Machine-learning estimates, not calculations

{"compound": "Al(111)/diamond-structured C(110)", "method": "ML-r2SCAN+rVV10", "remark": "this method failed its lab check", "ideal work of separation (W_sep) [J/m²]": 3.53}
{"compound": "Ni3Si(111)/BaCu2O2(001) junction", "method": "ML-r2SCAN+rVV10", "remark": "this method failed a lab check: work of separation", "separation work [J/m²]": 1.3}
{"compound": "ZnTe(110)/La2Hf2O7(110) junction", "method": "ML-r2SCAN+rVV10", "separation work [J/m²]": 0.48}
{"compound": "Fe3O4(100)/BaCu2O2(001) junction", "method": "ML-r2SCAN+rVV10", "remark": "this method failed a lab check: work of separation", "separation work [J/m²]": 1.52}
{"compound": "Pt(100)/Nb5Se4(100) junction", "method": "ML-r2SCAN+rVV10", "separation work [J/m²]": 2.41}
{"compound": "AuSn(0001)/Hf5Te4(100) junction", "method": "ML-r2SCAN+rVV10", "separation work [J/m²]": 1.61}
{"compound": "Fm-3m CoSi2(110) on Pm-3m HfIr3(111)", "method": "ML-r2SCAN+rVV10", "separation work [J/m²]": 4.61}
{"compound": "Fd-3m LaMg2(111) on I4/mmm TiAl3(112)", "method": "ML-r2SCAN+rVV10", "separation work [J/m²]": 2.08}
{"compound": "Fd-3m ScNi2(110) on P42/mnm V8N(100)", "method": "ML-r2SCAN+rVV10", "separation work [J/m²]": 4.79}
{"compound": "FeNi(001)/ZrGe(110) junction", "method": "ML-r2SCAN+rVV10", "separation work [J/m²]": 3.04}
{"compound": "MgI2(01-11)/Cs2S3(010) junction", "method": "ML-r2SCAN+rVV10", "separation work [J/m²]": 0.29}
{"compound": "PtCoO2(0001)/ScAl3N4(010) [wurtzite (11-20)] junction", "method": "ML-r2SCAN+rVV10", "remark": "this method failed a lab check: work of separation", "separation work [J/m²]": 4}
{"compound": "Li3Sb(111)/RbLuSe2(10-14) junction", "method": "ML-r2SCAN+rVV10", "separation work [J/m²]": 0.6}
{"compound": "Sc(0001)/ZrSi2(001)", "method": "ML-r2SCAN+rVV10", "remark": "this method has passed no lab check, and failed one on pairs that react", "ideal work of separation (W_sep) [J/m²]": 3.1}
{"compound": "SrCaSi(001)/Ba2NF(10-14) junction", "method": "ML-r2SCAN+rVV10", "separation work [J/m²]": 0.77}
{"compound": "Hf3Al3C5(0001)/YAg(111) junction", "method": "ML-r2SCAN+rVV10", "separation work [J/m²]": 2.56}
{"compound": "MoB2(01-12)/HfH2(112) junction", "method": "ML-r2SCAN+rVV10", "separation work [J/m²]": 3.09}
{"compound": "ScGe(010)/Rh2P(111) junction", "method": "ML-r2SCAN+rVV10", "separation work [J/m²]": 2.6}
{"compound": "Ta3N5(001)/Tm2O2S(01-11) junction", "method": "ML-r2SCAN+rVV10", "separation work [J/m²]": 1.4}
{"compound": "MgAu(110)/Hf5Ge3(10-10) junction", "method": "ML-r2SCAN+rVV10", "separation work [J/m²]": 2.98}
{"compound": "MoSi2(101)/Ni3Sn4(100) junction", "method": "ML-r2SCAN+rVV10", "separation work [J/m²]": 2.91}
{"compound": "Pm-3m Ti3AlN(100) on Pm-3m TmMg(100)", "method": "ML-r2SCAN+rVV10", "separation work [J/m²]": 2.53}
{"compound": "Fe2B(001)/Hf(10-10) junction", "method": "ML-r2SCAN+rVV10", "separation work [J/m²]": 4.44}
{"compound": "Ti2O(10-10)/Au(100) junction", "method": "ML-r2SCAN+rVV10", "separation work [J/m²]": 4.2}
{"compound": "PdSb2(110)/Nb3B4(001) junction", "method": "ML-r2SCAN+rVV10", "separation work [J/m²]": 3.14}
{"compound": "TmIn3(100)/MgAg(110) junction", "method": "ML-r2SCAN+rVV10", "separation work [J/m²]": 1.74}
{"compound": "Sr(0001)/ScNi2(111) junction", "method": "ML-r2SCAN+rVV10", "separation work [J/m²]": 2.27}
{"compound": "I4/mcm CoSn2(101) on Fm-3m TbTe(100)", "method": "ML-r2SCAN+rVV10", "separation work [J/m²]": 1.02}
{"compound": "P6/mmm TaB2(10-11) on P-3m1 TiS2(0001)", "method": "ML-r2SCAN+rVV10", "remark": "this method failed a lab check: work of separation", "separation work [J/m²]": 0.9}
{"compound": "P63/mcm Ti5Si3(0001) on C2/c SrSiO3(10-1)", "method": "ML-r2SCAN+rVV10", "remark": "this method failed a lab check: work of separation", "separation work [J/m²]": 1.23}
{"compound": "Ta5B6(010)/TiO2(100) [P4_2/mnm] junction", "method": "ML-r2SCAN+rVV10", "remark": "this method failed a lab check: work of separation", "separation work [J/m²]": 1.41}
{"compound": "InI(001)/BaAgSb(10-12) junction", "method": "ML-r2SCAN+rVV10", "separation work [J/m²]": 0.82}